Estimated by a model fitted to DFT

| Crystal | Case | Method | Remark | Result |
|---|---|---|---|---|
| monoclinic zirconium oxide | Re–N complex (ReZr–NO) | estimated hybrid DFT (HSE06) | shallow levels aren't counted | transition level below conduction band (+2/+1) 2.56 eV |
| aluminum arsenide | interstitial La diffusion, q=+3 | ML-predicted DFT (r2SCAN) | - | migration barrier 1.54 eV |